compound	space group	theory	remark	ω_max(Γ) [cm-1]
triclinic B2 Ba1 Ge1 O6	P1	ML-r2SCAN	without LO-TO splitting	1267
orthorhombic Bi1 O9 Sm1 W2	Pnma	ML-r²SCANh	without LO-TO splitting	995
K3NpO4(OCl)2	Fdd2	ML-r2SCAN	without LO-TO splitting	944
monoclinic As1 H4 K1 P1 Rb1 S4	P2₁/c	ML-r2SCAN	without LO-TO splitting	2391
monoclinic Mn2 O8 Te3	P2/m	ML-r2SCAN	without LO-TO splitting	763
C3H6LiO7As	P-1	ML-r²SCAN+rVV10	without LO-TO splitting	3654
LiYSnWN4	Pc	ML-r2SCAN	without LO-TO splitting	891
CsKLi2Ti2S6	Cmcm	ML-r2SCAN	without LO-TO splitting	486
rhombohedral Co1 O6 Sc1 Sr3	R3̄c	ML-r²SCAN+U	without LO-TO splitting	602
monoclinic C4 Fe1 Sr2	C2/m	ML-HSE06	without LO-TO splitting	1669
monoclinic Ba1 Ca3 Hf14 O32	Pm	ML-r2SCAN	without LO-TO splitting	797
tetragonal Se12 Si7 Te2	I4̄	ML-HSE06	without LO-TO splitting	510
cubic Al16 Cu7 Zr6	Fm3̄m	ML-r2SCAN	without LO-TO splitting	398
rhombohedral Bi2 Cu2 Gd1 La1 Mn1 O10	R3	ML-r²SCAN+U	without LO-TO splitting	641
orthorhombic O25 P4 S4 Sn2	Fddd	ML-r2SCAN	without LO-TO splitting	1428
triclinic Fe9 O16 Ti3	P1̄	ML-r²SCAN+U	without LO-TO splitting	684
monoclinic Cu1 Sc1 Te2	C2/m	ML-r2SCAN	without LO-TO splitting	237
rhombohedral Ca1 O6	R3̄	ML-r2SCAN	without LO-TO splitting	1447
triclinic Ga5 In3 O20 Zn8	P1	ML-HSE06	without LO-TO splitting	697
rhombohedral Co4 Zr3	R3̄	ML-r2SCAN	without LO-TO splitting	241
monoclinic H1 La1 O4 Se1	C2/m	ML-r2SCAN	without LO-TO splitting	3591
orthorhombic Ir1 O4 Ru1	Cmmm	ML-r2SCAN	without LO-TO splitting	726
triclinic O9 Re2 Sm3	P1̄	ML-r2SCAN	without LO-TO splitting	800
cubic Br1 O1 Rb3	Pm3̄m	ML-r²SCAN+rVV10	without LO-TO splitting	224
monoclinic Al1 F5 Ni1	P2₁/c	ML-r²SCAN+U	without LO-TO splitting	708
Ti₂AlN MAX phase	-	ML-r2SCAN	without LO-TO splitting	612
orthorhombic Fe1 O4 Sc1 Zn1	Imma	ML-r2SCAN	without LO-TO splitting	655
orthorhombic Fe2 O5 Ra2	Imma	ML-r²SCAN+U	without LO-TO splitting	677
triclinic Co1 H16 N10 O10	P1̄	ML-r²SCAN+U+rVV10	without LO-TO splitting	3501
Ni2CoS6	Pnnm	ML-r²SCAN+U	without LO-TO splitting	432
hexagonal Ba2 O3	P6₃/mmc	ML-r²SCANh	without LO-TO splitting	816
orthorhombic Hf1 O8 Sr1 V2	Amm2	ML-r2SCAN	without LO-TO splitting	967